# Predictions of a model fitted to DFT for known or invented materials (not first-principles results)

With ML-r2SCAN with HSE06's shift, we obtain for Se-As-Te-Ge glass (38 at.% As, 16 at.% Te and 5 at.% Ge, balance Se) (remark: a learned potential made the glass; this method failed a lab check) a predicted Tauc gap of 1.21 eV.
With ML-r2SCAN+rVV10, we obtain for cubic Ir (100) deposited on trigonal TiSe2 (0001) (remark: this method failed a lab check) an ideal work of separation of 1.71 J/m².
With ML-r2SCAN with HSE06's shift, we obtain for amorphous Sb21Y28Te35Se16 (remark: a learned potential made the glass; this method failed a lab check) a predicted Tauc gap of 1.27 eV.
With ML-r2SCAN with HSE06's shift, we obtain for amorphous In14Ge9Te77 (remark: a learned potential made the glass; this method failed a lab check) a predicted Tauc gap of 0.64 eV.
With ML-r2SCAN+rVV10 with HSE06 band edges, we obtain for a selenium-on-indium antisite defect (SeIn) in BiInSe3 (Pnma) (under the most favorable growth conditions for the defect) (remark: further charges may be stable) a formation energy for EF in the middle of the band gap of 0.96 eV.
Calculations on zirconium titanium lanthanum oxide glass (Zr0.56Ti0.32La0.12O1.94) with ML-DFT (r2SCAN) (remark: a learned potential made the glass) yield a DC dielectric constant of 25.2.
Calculations on Na2HgPbF8 (P-1) with ML-DFT (r2SCAN) yield an electron effective mass of 0.78 m_0.
Calculations on a-ZrO2 covered by crystalline VAlN2 with ML-DFT (r2SCAN) (remark: a learned potential made the glass) yield a work of separation W_sep without relaxation of 2.46 J/m².